Surrogate-model predictions

Formula	Space group	System	Method	Remark	Result
4H-SiC	P63mc	Mg on Si's site next to interstitial N	estimated DFT-HSE06	-	binding energy (positive if they attract) (between neutral defects) 2.4 eV
wurtzite aluminum nitride	P63mc, no. 186	H–N complex (H_{i}–N_{i})	ML-predicted DFT-HSE06	-	binding energy (positive if they attract) (H_i(+1) + N_i(-1) → H_i–N_i(0)) 2.5 eV
β-silicon nitride	-	diffusion of N-site S via N vacancies, neutral charge state	surrogate DFT-r2SCAN	-	migration barrier 5.26 eV
h-boron nitride	P63/mmc, no. 194	Zr–C complex (Zr_{B}–C_{i})	ML-DFT-HSE06	shallow levels aren't counted	transition level above valence band (0/-1) 2.84 eV